# Output of a DFT surrogate for possibly hypothetical materials

Calculations on P-43m Cu3VSe4(110) on Cmc21 ZrGeTe4(010) with ML-r²SCAN+rVV10 with HSE06 band edges yield a valence offset (film less substrate) of -0.21 eV.
With ML-r²SCAN+rVV10 with HSE06 band edges, we obtain for NaCl(100) on top of Si(110) a valence offset (film less substrate) of -3.40 eV.
Calculations on P-3m1 La2O3(0001) on Cmcm BaPdS2(110), fit 2 with ML-r²SCAN+rVV10 with HSE06 band edges yield a valence offset (film less substrate) of -1.69 eV.
Calculations on PbI₂(0001) [4H polytype] on top of La₄Hf₃O₁₂(101̄4) (R3̄) with ML-r²SCAN+rVV10 with HSE06 band edges yield a valence offset (film less substrate) of -0.40 eV.
Calculations on P21/m HfSe3(001) on Pnnm OsP2(010), fit 3 with ML-r²SCAN+rVV10 with HSE06 band edges yield a valence offset (film less substrate) of 0.50 eV.
Calculations on rhombohedral InSe(0001) on top of AgScO₂(0001), fit 3 with ML-r²SCAN+rVV10 with HSE06 band edges yield a valence offset (film less substrate) of -0.73 eV.
With ML-r²SCAN+rVV10 with HSE06 band edges, we obtain for I-42d ZnSnAs2(101) on I4/mmm Bi2O2Se(103) a valence offset (film less substrate) of 1.02 eV.
With ML-r²SCAN+rVV10 with HSE06 band edges, we obtain for Pm-3m KMnF3(100) on P-3m1 La2O3(0001) a valence offset (film less substrate) of 0.15 eV.
Calculations on AlSb(110) on top of NbO₂(100) with ML-r²SCAN+rVV10 with HSE06 band edges yield a valence offset (film less substrate) of 0.73 eV.
With ML-r²SCAN+rVV10 with HSE06 band edges, we obtain for CaMg₂As₂(0001) on top of Ca₄P₂O(001) a valence offset (film less substrate) of 0.54 eV.
Calculations on monoclinic HfO₂(101̄) on top of Cs₂S₃(010) with ML-r²SCAN+rVV10 with HSE06 band edges yield a valence offset (film less substrate) of -2.07 eV.
With ML-r²SCAN+rVV10 with HSE06 band edges, we obtain for CaCd₂Sb₂(0001) on top of ZnGa₂O₄(110) a valence offset (film less substrate) of 3.89 eV.
Calculations on SnSb₂Te₄(0001) on top of LaCuOS(102), fit 2 with ML-r²SCAN+rVV10 with HSE06 band edges yield a valence offset (film less substrate) of 0.26 eV.
With ML-r²SCAN+rVV10 with HSE06 band edges, we obtain for InGaN₂(010) [wurtzite (10-10)] on top of AgInO₂(011̄2) a valence offset (film less substrate) of 0.24 eV.
With ML-r²SCAN+rVV10 with HSE06 band edges, we obtain for CsF(100) on top of HfO₂(010) (Pbca) a valence offset (film less substrate) of -1.48 eV.
Calculations on Ag₃PO₄(100) on top of MgAl₂O₄(111) with ML-r²SCAN+rVV10 with HSE06 band edges yield a valence offset (film less substrate) of 0.82 eV.